Estimates for ideal, clean interfaces

- lead sulfide (100)/yttrium platinum antimonide (100) interface: estimated r2SCAN+rVV10 interfacial work of separation 0.96 J m-2
- yttrium tetraboride (001)/calcium sulfate (010) interface: estimated r2SCAN+rVV10 (remark: this method failed a lab check: work of separation) interfacial work of separation 1.25 J m-2